Predictions of a model fitted to DFT

[ML-B3LYP] Cd₃BeS₄ (space group Pca2₁): static dielectric constant κ = 8.8